Estimates, from a fitted model

# ML-estimated Young's modulus [GPa]; ML-estimated highest phonon frequency [cm⁻¹]; ML-estimated Debye temperature Θ_D [K]; ML-estimated total thermal conductivity [W/m·K]; ML-estimated average volume per atom [Å³]
Er(IrSn₃)₄ = 117 210 239 9.1 22
PN2 = 307 1300 830 47.0 9.4
Sm₂SrSc₂O₇ (I4/mmm) = 201 700 493 2.12 13.5
Y₀.₁₆Zr₀.₈₄C = 359 620 668 22.3 13.5
Ti₂.₅As₂.₅Sn₃ = 142 280 316 11.3 19.6
Ir₄.₁Ti₃.₉S₀.₀₂ = 241 230 340 25.4 14.9
Rh₃Si₂ = 220 420 391 22.6 13.3
MnTi3C (Pm-3m) = 216 600 503 10.1 13.7
Ce₂Si₁₇ = 146 460 471 17.1 18.0
Ti0.97Hf0.03C = 455 610 898 39.8 10.7
Ta₄AlN₃ = 320 620 392 15.3 12.1
MnAs0.9Sb0.1Rh = 131 280 286 3.94 15.4
GaH10C2Ge = 14.5 2800 261 2.05 11.1
Ti₀.₁₆V₀.₈₄C = 473 740 935 26.6 9.4
SnV₂O₇ = 78 1000 379 5.4 16.3
BaSm₂Fe₂O₇ = 183 660 432 3.51 13.1